{"formula": "Sc3Zn2GeTe6", "sg": "R-3m", "xc": "ML-r²SCAN", "predicted band gap [eV]": 0.00}
{"formula": "Sc2Pt/4H-SiC(0001) Schottky contact", "xc": "ML-r²SCAN", "interface energy [J/m²]": 1.24}
{"formula": "Sc7TiPd12Pt12", "sg": "P3m1", "xc": "ML-r2SCAN, from the Fermi surface", "mean plasma frequency [eV]": 3.28}
{"formula": "CaYZnIn", "sg": "F-43m", "xc": "ML-r²SCAN", "plasma frequency [eV]": 3.73}
{"formula": "LiBeScWN4", "sg": "Pc", "case": "(010) facet", "xc": "ML-r²SCAN", "ionization potential [eV]": 4.91}
{"formula": "BaCo2", "sg": "P-3m1", "case": "neutral vacant cobalt site, Co-rich", "xc": "ML-r²SCAN", "defect formation energy [eV]": 0.57}
{"formula": "NiGa/CdS(10-10) Schottky contact", "xc": "ML-r²SCAN", "interface energy [J/m²]": 0.90}
{"formula": "ZnMo8O10", "sg": "Fm-3", "case": "(111) surface, from the bulk band edges", "xc": "ML-HSE06", "ionization potential [eV]": 4.84}
{"formula": "1L PtSe2 on a 1T-TaSe2 electrode", "xc": "ML-r2SCAN+rVV10", "unrelaxed work of separation [J/m²]": 0.29}
{"formula": "LiSm2IO6", "sg": "P21/c", "case": "(001) facet", "xc": "ML-r²SCAN", "remark": "4f levels left out", "ionization potential [eV]": 5.11}
{"formula": "SrMoWO7", "sg": "Cmc21", "xc": "ML-r²SCAN", "mean electron mass [electron masses]": 1.89}
{"formula": "Hg2CuTi-type Ti2MnAl", "case": "(110) facet", "xc": "ML-r²SCAN", "work function [eV]": 4.35}
{"formula": "TiRu4Ga5", "sg": "P-3m1", "case": "(01-11) surface", "xc": "ML-r²SCAN", "surface energy [J/m²]": 1.60}
{"formula": "amorphous Zr47Sr35Si18 oxide", "xc": "ML-r2SCAN+rVV10", "remark": "a learned potential made the glass", "formation energy [eV/atom]": -3.45}
{"formula": "amorphous Ta60Te19Ti15Nb6 oxide", "xc": "ML-r²SCAN", "remark": "a learned potential made the glass", "static dielectric constant": 20.8}
{"formula": "KCs2AlF6", "sg": "F-43m", "xc": "ML-r²SCAN", "shear modulus [GPa]": 15.2}
{"formula": "C5H13ClP2O", "sg": "P21", "xc": "ML-r2SCAN+rVV10", "mean electron mass [electron masses]": 2.52}
{"formula": "Ba3Pt/amorphous ZrO2 interface, interfacial oxygen 7 nm⁻²", "xc": "ML-r²SCAN", "remark": "a learned potential made the glass", "unrelaxed work of separation [J/m²]": 2.87}
{"formula": "Rb2Ni9In8Cu3", "sg": "R-3m", "xc": "ML-r2SCAN+rVV10", "predicted band gap [eV]": 0.00}
{"formula": "LaSr on amorphous ZrO2", "xc": "ML-r²SCAN", "remark": "a learned potential made the glass; this method failed a lab check", "effective work function [eV]": 3.55}
{"formula": "junction between In0.4375Al0.375Ga0.1875As and In0.125Ga0.875As0.3125Sb0.6875 on GaAs(001)", "xc": "ML-HSE06 + spin-orbit coupling", "remark": "this method failed a lab check", "electron barrier from the first layer into the second [eV]": 0.09}
{"formula": "Au2Bi/6H-SiC(0001) Schottky contact", "xc": "ML-r²SCAN", "interface energy [J/m²]": 1.24}
{"formula": "Ba3MnSe4", "sg": "P-4m2", "xc": "ML-r²SCAN", "shear modulus [GPa]": 19.9}
{"formula": "amorphous niobium tellurium zirconium oxide (Te/(Nb+Te+Zr) = 0.24, Zr/(Nb+Te+Zr) = 0.16)", "xc": "ML-r2SCAN with HSE06's shift", "remark": "a learned potential made the glass; this method failed a lab check", "predicted Tauc gap [eV]": 3.92}